{"compound": "TbCu4Au", "space_group": "F-43m", "method": "ML-r2SCAN", "αs (opaque sample) [%]": 40.0}
{"compound": "La₂CaGa₃Sn₄", "space_group": "P4̄m2, #115", "method": "ML-r2SCAN", "αs (opaque sample) [%]": 36.1}
{"compound": "Ti₂RuAg", "space_group": "Fm3̄m, #225", "method": "ML-r2SCAN", "αs (opaque sample) [%]": 43.3}
{"compound": "Sr₂NiCu₂", "space_group": "C2/m, #12", "method": "ML-r2SCAN", "αs (opaque sample) [%]": 42.4}